Machine-learning estimates for materials that may not exist (not first-principles results):

the SiGe (25% Ge)–SiGe (40.625% Ge) heterointerface, pseudomorphic on Ge(001) was studied in ML-HSE06 + spin-orbit coupling (remark: this method failed a lab check), where its valence band offset of Si0.75Ge0.25 with respect to Si0.59375Ge0.40625 equals -0.1 eV.